Learned estimates of DFT results for materials that may not exist (not first-principles results).

an ML model of a dielectric-dependent hybrid with spin–orbit coupling run on BaxSr1−xTiO3 (x = 0.5)/SrSnO3 heterojunction grown on SrTiO3(001) (remark: this method failed a lab check) finished: electron barrier from the first layer into the second = 0.36 eV
an ML model of a dielectric-dependent hybrid with spin–orbit coupling run on CaxPb1−xSnO3 (x = 0.5)/SrTiO3 heterojunction grown on SrSnO3(001) (remark: this method failed a lab check) finished: electron barrier from the first layer into the second = -0.34 eV
an ML model of a dielectric-dependent hybrid with spin–orbit coupling run on KxAg1−xNbO3 (x = 0.5)/PbZrxTi1−xO3 (x = 0.75) heterojunction grown on YLuO3(001) (remark: this method failed a lab check) finished: electron barrier from the first layer into the second = 0.99 eV
an ML model of a dielectric-dependent hybrid with spin–orbit coupling run on NaTaO3/KTa0.25Sb0.75O3 on KTa0.5Nb0.5O3(001) (remark: this method failed a lab check) finished: electron barrier from the first layer into the second = -1.40 eV
an ML model of a dielectric-dependent hybrid with spin–orbit coupling run on PbTiO3/SrTixGe1−xO3 (x = 0.75) heterojunction grown on AgNbO3(001) (remark: this method failed a lab check) finished: electron barrier from the first layer into the second = 0.18 eV
an ML model of a dielectric-dependent hybrid with spin–orbit coupling run on β-Al0.25In0.25Ga1.5O3/β-(AlxGa1−x)2O3 (x = 0.25) heterojunction grown on β-AlIn0.25Ga0.75O3(010) (remark: this method failed a lab check) finished: electron barrier from the first layer into the second = 0.52 eV
an ML model of a dielectric-dependent hybrid with spin–orbit coupling run on PbSnO3/SrZrxTi1−xO3 (x = 0.25) heterojunction grown on LaScO3(001) (remark: this method failed a lab check) finished: electron barrier from the first layer into the second = 0.05 eV
an ML model of a dielectric-dependent hybrid with spin–orbit coupling run on Sr0.5Pb0.5TiO3/CaSnO3 on CaTiO3(001) (remark: this method failed a lab check) finished: electron barrier from the first layer into the second = 0.92 eV
an ML model of a dielectric-dependent hybrid with spin–orbit coupling run on KxAg1−xSbO3 (x = 0.5)/KTaO3 heterojunction grown on CaZr0.75Hf0.25O3(001) (remark: this method failed a lab check) finished: electron barrier from the first layer into the second = 2.02 eV
an ML model of a dielectric-dependent hybrid with spin–orbit coupling run on β-(InxGa1−x)2O3 (x = 0.125)/β-Al0.75In0.5Ga0.75O3 heterojunction grown on β-Al1.5In0.5O3(−201) (remark: this method failed a lab check) finished: electron barrier from the first layer into the second = 0.26 eV
an ML model of a dielectric-dependent hybrid with spin–orbit coupling run on LaxY1−xScO3 (x = 0.5)/SrZrO3 heterojunction grown on CaTiO3(001) (remark: this method failed a lab check) finished: electron barrier from the first layer into the second = -1.11 eV
an ML model of a dielectric-dependent hybrid with spin–orbit coupling run on BiAl0.25Y0.75O3/CaTiO3 on KTaO3(001) (remark: this method failed a lab check) finished: electron barrier from the first layer into the second = -0.82 eV
an ML model of a dielectric-dependent hybrid with spin–orbit coupling run on β-(AlxGa1−x)2O3 (x = 0.25)/β-AlxIn1−xGaO3 (x = 0.75) heterojunction grown on β-Al0.75Ga1.25O3(001) (remark: this method failed a lab check) finished: electron barrier from the first layer into the second = 0.00 eV
an ML model of a dielectric-dependent hybrid with spin–orbit coupling run on KNbO3/AgTaO3 on BaTiO3(001) (remark: this method failed a lab check) finished: electron barrier from the first layer into the second = 0.80 eV
an ML model of a dielectric-dependent hybrid with spin–orbit coupling run on BaTiO3/SrxPb1−xHfO3 (x = 0.5) heterojunction grown on BiScO3(001) (remark: this method failed a lab check) finished: electron barrier from the first layer into the second = 1.46 eV
an ML model of a dielectric-dependent hybrid with spin–orbit coupling run on KNbO3/BaTi0.25Ge0.75O3 on Ba0.5Ca0.5HfO3(001) (remark: this method failed a lab check) finished: electron barrier from the first layer into the second = 0.04 eV
an ML model of a dielectric-dependent hybrid with spin–orbit coupling run on β-Al0.5In0.5GaO3/β-AlIn0.25Ga0.75O3 on β-Al0.5In0.25Ga1.25O3(001) (remark: this method failed a lab check) finished: electron barrier from the first layer into the second = 0.54 eV
an ML model of a dielectric-dependent hybrid with spin–orbit coupling run on PbTiO3/AgTaxNb1−xO3 (x = 0.25) heterojunction grown on KTa0.25Nb0.75O3(001) (remark: this method failed a lab check) finished: electron barrier from the first layer into the second = -0.35 eV
an ML model of a dielectric-dependent hybrid with spin–orbit coupling run on β-(AlxGa1−x)2O3 (x = 0.375)/β-Al1.25In0.25Ga0.5O3 heterojunction grown on β-In0.25Ga1.75O3(010) (remark: this method failed a lab check) finished: electron barrier from the first layer into the second = 0.01 eV
an ML model of a dielectric-dependent hybrid with spin–orbit coupling run on β-(AlxIn1−x)2O3 (x = 0.75)/β-Al0.25In0.25Ga1.5O3 heterojunction grown on β-Al1.5Ga0.5O3(−201) (remark: this method failed a lab check) finished: electron barrier from the first layer into the second = -0.85 eV
an ML model of a dielectric-dependent hybrid with spin–orbit coupling run on Ba0.5Pb0.5ZrO3/PbZrO3 on Ba0.5Pb0.5SnO3(001) (remark: this method failed a lab check) finished: electron barrier from the first layer into the second = -0.58 eV
an ML model of a dielectric-dependent hybrid with spin–orbit coupling run on BaSnO3/NaTaxSb1−xO3 (x = 0.25) heterojunction grown on GdScO3(001) (remark: this method failed a lab check) finished: electron barrier from the first layer into the second = 0.17 eV
an ML model of a dielectric-dependent hybrid with spin–orbit coupling run on KTaO3/SrxPb1−xZrO3 (x = 0.5) heterojunction grown on NaTaO3(001) (remark: this method failed a lab check) finished: electron barrier from the first layer into the second = 1.40 eV
an ML model of a dielectric-dependent hybrid with spin–orbit coupling run on BaTi0.5Ge0.5O3/KTaO3 on KNbO3(001) (remark: this method failed a lab check) finished: electron barrier from the first layer into the second = -0.74 eV